Output of a DFT surrogate for known or invented materials

Sc4InN3 (P6/mmm) by ML-r²SCAN+rVV10 -> bare plasma frequency ω_pl 3.83 eV
CaLa3Ga4 (P4/mmm) by ML-r2SCAN -> bare plasma frequency ω_pl 3.72 eV
TiPt4In (Cmcm) by ML-r2SCAN -> bare plasma frequency ω_pl 3.24 eV
La2Zn2In intermetallic (P1, No. 1) by ML-r2SCAN -> bare plasma frequency ω_pl 2.17 eV
Mg2PdP3 (magnesium palladium phosphide) (P21/c, No. 14) by ML-r2SCAN -> bare plasma frequency ω_pl 2.68 eV
MgRhSn2 intermetallic (Cmcm, No. 63) by ML-r2SCAN -> bare plasma frequency ω_pl 4.24 eV
BaRhIrH2 (barium rhodium iridium hydride) (I-4m2, No. 119) by ML-r2SCAN -> bare plasma frequency ω_pl 2.98 eV
Sr3Zn2Sn3 (Cmcm) by ML-r2SCAN -> bare plasma frequency ω_pl 1.26 eV
Mg4Ir2ZnGe (magnesium iridium zinc germanide) (P-6m2, No. 187) by ML-r2SCAN -> bare plasma frequency ω_pl 5.15 eV
Ag7Zn2Ga2 intermetallic (Imm2, No. 44) by ML-r2SCAN -> bare plasma frequency ω_pl 6.41 eV
Yb6BS2 (R-3, No. 148) by ML-r2SCAN -> bare plasma frequency ω_pl 1.14 eV
Ge8Au2Se (Imm2, No. 44) by ML-r2SCAN -> bare plasma frequency ω_pl 2.23 eV